Estimated by a model fitted to DFT

crystal; method; remark; work of separation [J/m²]
Pm-3m TiIr3(100) on I4/mmm TiGa3(112); estimated r2SCAN+rVV10; -; 4.59
Tm(101̄1)/Nb₄AlC₃(0001); estimated r2SCAN+rVV10; -; 3.32
Ru₅Si₃(010)/Ni₃S₂(101̄1); estimated r2SCAN+rVV10; -; 2.43
CoSi₂(110)/Hf₃Te₂(001); estimated r2SCAN+rVV10; -; 0.78
Cu₂ZnGeSe₄(101)/BaO₂(001); estimated r2SCAN+rVV10; -; 0.38
P-4m2 HgCdTe2(100) [zincblende (110)] on I-42d CuAlS2(110); estimated r2SCAN+rVV10; -; 0.34
MgCu₂(111)/CsCuO(110); estimated r2SCAN+rVV10; this method failed a lab check: work of separation; 0.46
tetragonal YSi₂(103)/TiC(100); estimated r2SCAN+rVV10; -; 1.95
MgCu₂(100)/Ag(111); estimated r2SCAN+rVV10; -; 2.28
ZrB₂(0001)/ZrRu(110); estimated r2SCAN+rVV10; -; 5.03
Fm-3m Rh2P(111) on F-43m ZnS(111)B; estimated r2SCAN+rVV10; this method failed a lab check: work of separation; 1.71
HfS₂(0001)/Sc₂O₂S(0001); estimated r2SCAN+rVV10; -; 0.45
LaSn₃(110)/SnSe(100) (Pnma); estimated r2SCAN+rVV10; this method failed a lab check: work of separation; 0.78
Cr₃C(011)/HfMo₂(100); estimated r2SCAN+rVV10; -; 5.15
Ti₂AlC(0001)/Re(101̄1); estimated r2SCAN+rVV10; -; 5.77
Pt₆Si₅(001)/IrGe₄(0001); estimated r2SCAN+rVV10; -; 2.63